{"formula": "PuNF", "sg": "I4/mcm", "xc": "ML-hybrid DFT (HSE06)", "predicted bandgap energy [eV]": 1.32}